Estimated by a model fitted to DFT

P4/mmm CuAu(101) on top of I4/mcm Nb5Ge3(211) | ML-estimated r2SCAN+rVV10 | work of separation per unit area 3 J/m^2